Machine-learning estimates, not calculations

Task: estimate the surrogate r2SCAN+rVV10 result for a film of fcc Au (100) on skutterudite IrAs3 (100) (remark: this method failed a lab check: work of separation).
Answer: work of separation W_sep 1.81 J m⁻²

Q: What does surrogate r2SCAN+rVV10 give for a film of CaCu5-type YCo5 (10-10) on cubic LaPb3 (100)?
A: The work of separation W_sep is 2.7 J m⁻².

Task: estimate the surrogate r2SCAN+rVV10 result for a film of cubic TiIr3 (110) on hexagonal Hf (10-11).
Answer: work of separation W_sep 6.21 J m⁻²

Q: What does surrogate r2SCAN+rVV10 give for P-3m1 CaCd2As2(0001) on Pnma CsPbBr3(010)?
A: The work of separation W_sep is 0.58 J m⁻².

Q: What does surrogate r2SCAN+rVV10 give for a film of orthorhombic SrRuO3 (010) on cubic Yb (100)?
A: The work of separation W_sep is 4.49 J m⁻².

Q: What does surrogate r2SCAN+rVV10 give for a film of cubic PdCu3 (100) on SiO2 (101) (I-42d) (remark: this method failed a lab check: work of separation)?
A: The work of separation W_sep is 1.98 J m⁻².

Q: What does surrogate r2SCAN+rVV10 give for Pm-3m Pd3Sn(100) on F-43m ScNiSb(100) (remark: this method failed a lab check: work of separation)?
A: The work of separation W_sep is 3.25 J m⁻².

Q: What does surrogate r2SCAN+rVV10 give for Pm-3m TmTl(111) on Fd-3m ZrW2(111)?
A: The work of separation W_sep is 3.83 J m⁻².

Q: What does surrogate r2SCAN+rVV10 give for a film of NaTl-type LiGa (111) on hexagonal MoN (11-20)?
A: The work of separation W_sep is 2.28 J m⁻².

Q: What does surrogate r2SCAN+rVV10 give for a film of rhombohedral Ni3Se2 (01-12) on tetragonal KrF2 (112) (remark: this method failed a lab check: work of separation)?
A: The work of separation W_sep is 2.29 J m⁻².

Q: What does surrogate r2SCAN+rVV10 give for a film of orthorhombic NiGe (101) on orthorhombic CaTiO3 (100) (remark: this method failed a lab check: work of separation)?
A: The work of separation W_sep is 1.11 J m⁻².

Q: What does surrogate r2SCAN+rVV10 give for I4/mmm MoSi2(110) on P4/mmm MnAl(001)?
A: The work of separation W_sep is 3.76 J m⁻².

Task: estimate the surrogate r2SCAN+rVV10 result for a film of tetragonal TeO2 (101) on rhombohedral Ba3As2O8 (0001).
Answer: work of separation W_sep 0.55 J m⁻²

Task: estimate the surrogate r2SCAN+rVV10 result for a film of orthorhombic KAuO2 (010) on cubic BaSnO3 (100).
Answer: work of separation W_sep 0.65 J m⁻²

Q: What does surrogate r2SCAN+rVV10 give for Fm-3m Au(111) on P4/nmm ZrS(001)?
A: The work of separation W_sep is 1 J m⁻².

Q: What does surrogate r2SCAN+rVV10 give for a film of hexagonal Nb2GaC (0001) on trigonal Rb2PtC2 (10-10) (remark: this method failed a lab check: work of separation)?
A: The work of separation W_sep is 0.52 J m⁻².

Task: estimate the surrogate r2SCAN+rVV10 result for R-3m HgIn(10-14) on Fd-3m Si(100) (remark: this method failed a lab check: work of separation).
Answer: work of separation W_sep 2.1 J m⁻²

Q: What does surrogate r2SCAN+rVV10 give for a film of fcc Rh (111) on cubic Li2Te (110) (remark: this method failed a lab check: work of separation)?
A: The work of separation W_sep is 1.41 J m⁻².

Q: What does surrogate r2SCAN+rVV10 give for a film of orthorhombic TlF (100) on cubic SiGe (110)?
A: The work of separation W_sep is 0.37 J m⁻².

Task: estimate the surrogate r2SCAN+rVV10 result for the IrO2 (110)/Ce (111) interface (remark: this method has passed no lab check, and failed one on pairs that react).
Answer: work of separation W_sep 5.27 J m⁻²

Q: What does surrogate r2SCAN+rVV10 give for a film of cubic RbF (100) on ε-GaSe (0001)?
A: The work of separation W_sep is 0.17 J m⁻².

Q: What does surrogate r2SCAN+rVV10 give for a film of rhombohedral KBrO3 (11-20) on rhombohedral NaNO3 (10-14)?
A: The work of separation W_sep is 0.37 J m⁻².

Task: estimate the surrogate r2SCAN+rVV10 result for a film of cubic SrTl (111) on L12 CuAu3 (110).
Answer: work of separation W_sep 2.48 J m⁻²

Q: What does surrogate r2SCAN+rVV10 give for a film of pyrite-type CuS2 (110) on cubic GeTe (100) (remark: this method failed a lab check: work of separation)?
A: The work of separation W_sep is 0.54 J m⁻².